Compound & Space group & Case & Functional & Remark & Result \\
\hline
ordered GaGe$_{0.75}$Si$_{0.25}$Se & R$\bar{3}$m & vanadium-for-Ge substitution, in the growth environment that most promotes this defect & ML-r2SCAN with HSE06 band edges & further charges may be stable & formation energy for E$_F$ in the middle of the band gap 1.8 eV \\
strontium silver sulfide Sr$_3$Ag$_2$S$_4$ & R$\bar{3}$m & N-for-S substitution (N$_{S}$), in the growth environment that most promotes this defect & ML-r2SCAN with HSE06 band edges & further charges may be stable & formation energy for E$_F$ in the middle of the band gap 3.9 eV \\
HgCuAgSiS$_4$ & I$\bar{4}$ & vacant Si site (Va$_{Si}$), in the growth environment that most promotes this defect & ML-r2SCAN with HSE06 band edges & further charges may be stable & formation energy for E$_F$ in the middle of the band gap 2.9 eV \\
GeTe$_{12}$As$_6$Pb$_2$ & P6$_3$mc & interstitial Zr (Zr$_{i}$) & an ML model of the study of a defect (r2SCAN+rVV10, against HSE06's band edges) & further charges may be stable & E$_f$(defect) at E$_F$ = (E$_V$ + E$_C$)/2 for the most favorable chemical potentials 2.0 eV \\
bismuth sulfide Bi$_2$S$_3$ & Pnma & interstitial Br (Br$_{i}$) & an ML model of the study of a defect (r2SCAN+rVV10, against HSE06's band edges) & further charges may be stable & E$_f$(defect) at E$_F$ = (E$_V$ + E$_C$)/2 for the most favorable chemical potentials 1.7 eV \\
ordered In$_{0.75}$Ga$_{0.25}$P & P$\bar{4}$3m & vacant Ga site (Va$_{Ga}$), in the growth environment that most promotes this defect & ML-r2SCAN+rVV10 with HSE06 band edges & further charges may be stable & formation energy for E$_F$ in the middle of the band gap 2.6 eV \\
gallium phosphide GaP & F$\bar{4}$3m & Si-for-Ga substitution (Si$_{Ga}$), in the growth environment that most promotes this defect & ML-r2SCAN with HSE06 band edges & further charges may be stable & formation energy for E$_F$ in the middle of the band gap 0.3 eV \\
ordered MgGe$_{0.5}$Si$_{0.5}$N$_2$ & Pmn2$_1$ & interstitial Cl (Cl$_{i}$) & an ML model of the study of a defect (r2SCAN, against HSE06's band edges, with one trapped carrier's self-interaction removed) & further charges may be stable & E$_f$(defect) at E$_F$ = (E$_V$ + E$_C$)/2 for the most favorable chemical potentials 7.1 eV \\
silver tin telluride Ag$_{12}$SnTe$_7$ & R$\bar{3}$ & Ag-on-Sn antisite (Ag$_{Sn}$), in the growth environment that most promotes this defect & ML-r2SCAN+rVV10 with HSE06 band edges & further charges may be stable & formation energy for E$_F$ in the middle of the band gap 0.1 eV \\
Cu$_3$GeO$_5$ & P$\bar{1}$ & Cl-for-O substitution (Cl$_{O}$), in the growth environment that most promotes this defect & ML-r2SCAN with HSE06 band edges & further charges may be stable & formation energy for E$_F$ in the middle of the band gap 1.7 eV \\
ordered Mg$_{0.75}$Zn$_{0.25}$O & Pmmm & N-for-O substitution (N$_{O}$), in the growth environment that most promotes this defect & ML-r2SCAN with HSE06 band edges & further charges may be stable & formation energy for E$_F$ in the middle of the band gap 2.5 eV \\
C12H12N2S2 & P21/c & O on H's site, in the growth that favours it most & ML-r2SCAN with HSE06 band edges & further charges may be stable & formation energy for E$_F$ in the middle of the band gap 1.6 eV \\